ML estimates for known or invented materials

With ML-r2SCAN+U, we obtain for Mg31SnO32 (Pm-3m) (remark: without LO-TO splitting) a top optical phonon of 625 cm⁻¹.

Calculations on LaY2Ni9 (R-3m) with ML-DFT (r2SCAN) (remark: without LO-TO splitting) yield a top optical phonon of 283 cm⁻¹.

Calculations on Cu2PuBr6 (P21/c) with ML-r2SCAN+rVV10 (remark: without LO-TO splitting) yield a top optical phonon of 217 cm⁻¹.

With ML-DFT (r2SCAN), we obtain for Y3Bi2Mo2O7 (P-1) (remark: without LO-TO splitting) a top optical phonon of 620 cm⁻¹.